Estimates, from a fitted model

Each compound, then its ML-estimated Debye temperature [K]
Dy3Co2.83Al1.17 intermetallic = 260
Mo3Ga7 intermetallic = 400
CrTe2Rh2 = 210
HfTi2Au4 intermetallic = 240
rubidium antimonide (Rb2Sb) = 130
copper gallium aluminum telluride (CuGa0.85Al0.15Te2) (No. 122) = 230
EuCdTe4Si = 160
YbSb2Pt2 = 180
lithium copper ruthenium oxide (LiCu3Ru4O12) = 520
GeInAgS4 = 220
NPd2Ge = 260
ErSeAs = 280
Ta0.99Re0.01 intermetallic = 260
TiZn2Sn intermetallic = 330
K2CeP6O18 = 380
La1.5Cr0.5CoNiO6 = 400
K2Ti2Sb2O = 190
strontium silicide (Sr3Si) = 190
Ba0.57Sr0.43Pb3 = 130
barium copper silicide (BaCuSi3) = 410
SrAs3Pd5 = 240
Zr2Fe0.1Ni0.9 intermetallic = 230
NdAl4Si2Ir (No. 123) = 410
Ag9Sb7Te6S9 = 160